ordered Ba0.5Sr0.5Ag [#123] by ML-r²SCAN → mean imaginary part of the interband dielectric function from 800 to 2500 nm 10.2